Surrogate-model predictions

m-hafnia, interstitial vanadium atom next to tungsten on the hafnium site | ML-estimated HSE06 | binding energy (positive if they attract) (between neutral defects): 0.76 eV
α-tin monoxide, interstitial carbon atom next to tungsten on the tin site | surrogate HSE06 | binding energy (positive if they attract) (Fermi level at mid-gap): 0.38 eV
diamond cubic silicon in Fd-3m, interstitial hydrogen atom next to substitutional phosphorus | ML-HSE06 | binding energy (positive if they attract) (between neutral defects): 1.45 eV
4H-silicon carbide, interstitial oxygen atom next to indium on the silicon site | ML-HSE06 (remark: shallow levels aren't counted) | transition level above valence band (0/-1): 1.32 eV
zincblende SiGe, interstitial cobalt atom next to gold on the silicon site, chemically ordered alloy | estimated HSE06 (remark: shallow levels aren't counted) | transition level above valence band (-1/-2): 1 eV
cubic gallium phosphide, interstitial carbon atom next to cadmium on the gallium site | ML-HSE06 (remark: shallow levels aren't counted) | transition level above valence band (+1/0): 0.48 eV
calcium fluoride in Fm-3m, zirconium on the calcium site next to strontium on the calcium site | ML-predicted HSE06 | binding energy (positive if they attract) (Sr_Ca(0) + Zr_Ca(+1) → Sr_Ca–Zr_Ca(+1)): 0.16 eV
anatase (titanium dioxide), interstitial beryllium atom next to chlorine on the oxygen site | ML-estimated HSE06 (remark: shallow levels aren't counted) | transition level above valence band (+5/+3): 0.96 eV